Estimates, from a fitted model

Columns: ML-estimated average atomic volume [Å³]; ML-estimated Debye θ [kelvin]; ML-estimated tensile modulus [GPa]; ML-estimated melting point [K]; ML-estimated bulk modulus [GPa]
NiHFO: 9.08, 469, 99, 1090, 68
LiWBr6: 28.5, 131, 18.8, 587, 13.0
Hg4H7Sb2O6NS2: 14.54, 172, 31.1, 617, 28.2
Ti3Zn4Fe: 14.82, 387, 152, 1341, 120
SbTeF: 25.2, 161, 32.0, 724, 27.0
CaYb2Si3S10: 21.9, 290, 63, 1462, 50
K0.96Rb0.04I (Pm-3m, No. 221): 44.3, 129, 14.6, 911, 12.2
Cs2P4Zn4O15: 15.82, 299, 47.5, 1189, 33.4
P-1 Fe2Se4IO12: 14.75, 280, 56, 876, 40.6
AsH10BrC2N2O2: 10.06, 277, 21.5, 460, 16.0
P21/m KPdF2S2O9: 14.59, 251, 29.1, 540, 19.5
O3PtS: 14.88, 207, 38.9, 751, 29.4
CaDy2CuO5: 12.81, 417, 172, 2175, 137
ZnSnAsSb: 27.8, 252, 69, 875, 59
AuO3Tb: 13.63, 322, 154, 1736, 141
TbBrC2O4: 15.55, 286, 52, 1097, 44.1
Fe2BV3O12: 12.61, 458, 101, 1287, 77
Cd2H18C3Br7N9 (C2/c, No. 15): 13.91, 200, 16.7, 483, 13.5
CdTeI4Br2: 38.0, 116, 18.3, 571, 14.0
Rb2HgC4B4: 14.14, 432, 144, 1688, 78
Cmcm Nd2Zn3Sn6: 24.0, 238, 82, 1004, 64
Gd2Cr14B: 13.92, 433, 194, 1699, 135
F-43m GdMgCo4: 14.87, 311, 114, 1465, 117
MnSbAsSe: 23.7, 198, 48.3, 994, 39.0
Ta9Bi5O5: 17.78, 192, 115, 1671, 120
Nb7Ge: 17.68, 315, 196, 2097, 179
LiEuN2O8: 12.02, 307, 48.1, 703, 43.0
RbAl(SeO4)2: 14.71, 331, 59, 982, 32.9
Na2Lu2Al2TeO10: 11.25, 510, 195, 1848, 146
SmPt3Ge: 17.98, 225, 151, 1678, 152
Ce2B3Cl: 16.41, 392, 155, 2101, 99
Sr2TbZnO6: 13.49, 373, 136, 1838, 128